formula & symmetry & method & universal anisotropy index \\
\hline
Ge3H41C23O7 & P3 & ML-r2SCAN+rVV10 & 1.4 \\
PdTaSe$_{4}$ & No. 97 & ML-r2SCAN+rVV10 & 7 \\
In$_{2}$Fe$_{2}$CoBi$_{2}$O$_{13}$ & No. 227 & ML-r2SCAN+U & 0.10 \\
YMgMnSi$_{2}$ & No. 119 & ML-r2SCAN & 0.12 \\
Ba$_{2}$Cu$_{3}$CoAs$_{4}$ & No. 115 & ML-r2SCAN & 0.16 \\
Ti2CoIrAs2 & Pm & ML-r2SCAN & 0.05 \\
Zr$_{2}$RhAl$_{3}$ & No. 166 & ML-r2SCAN & 0.03 \\
HfMg$_{17}$ZnAg$_{2}$Rh$_{5}$ & No. 100 & ML-r2SCAN & 1.7 \\